crystal & theory & remark & unrelaxed work of separation [J/m²] \\
\hline
interface between Pd$_{3}$Ta and a-ZrO$_{2}$ & ML-r2SCAN meta-GGA & a learned potential made the glass & 1.71 \\
interface between Sr$_{3}$In and a-SiO$_{2}$ & ML-r2SCAN meta-GGA & a learned potential made the glass & 2.72 \\
NbTa on amorphous HfO2 & ML-r2SCAN meta-GGA & a learned potential made the glass & 3.24 \\
crystalline Hf3Nb on amorphous Al2O3 & ML-r2SCAN meta-GGA & a learned potential made the glass & 4.08 \\
interface between crystalline Ni$_{3}$Rh and a-ZrO$_{2}$, interfacial oxygen 7 nm⁻² & ML-r2SCAN meta-GGA & a learned potential made the glass & 2.16 \\
crystalline NbYN2 on amorphous HfO2 with 4.5 O/nm² between them & ML-r2SCAN meta-GGA & a learned potential made the glass & 4.66 \\
interface between largely disordered AlHf and a-Al$_{2}$O$_{3}$ & ML-r2SCAN meta-GGA & a learned potential made the glass & 2.97 \\